Formula; Functional; E_v(film) - E_v(substrate) [eV]
I-43m Ca4Al6O13(100) on Fd-3m MgSc2S4(100); ML-r2SCAN+rVV10 with HSE06 band edges; -1.12